Estimates from a network trained on simulations for materials that may not exist (not first-principles results):

With ML-r2SCAN+D3, we obtain for glassy As18Ga12Te70 (remark: a learned potential made the glass) an energy of formation of 0.00 eV/atom. With ML-r2SCAN+D3, we obtain for glassy As18Ge5Se77 (remark: a learned potential made the glass) an energy of formation of 0.00 eV/atom. With ML-r²SCAN, we obtain for glassy Y0.49Si0.34La0.17OxNy (N/(N+O) = 0.37) (remark: a learned potential made the glass) an energy of formation of -2.73 eV/atom. With ML-r2SCAN+D3, we obtain for amorphous Sb29Ga19Se52 (remark: a learned potential made the glass) an energy of formation of -0.34 eV/atom.